# ML estimates for known or invented materials

Crystal  Space group  System  Functional  ΔEf [eV]
PbTe3  I4/mmm, No. 139  neutral vacancy on the Pb sublattice, Pb-rich chemical potentials  ML-r2SCAN meta-GGA  1.05
YFe12B6  R-3m  neutral Y vacancy, Y-rich  ML-r2SCAN meta-GGA  4.70
Co2Ir5Zn  P-6m2  neutral Ir vacancy, Ir-rich  ML-r2SCAN meta-GGA  1.24
YTe2Se  Cmcm, No. 63  neutral vacancy on the Se sublattice, Se-rich chemical potentials  ML-r2SCAN meta-GGA  2.44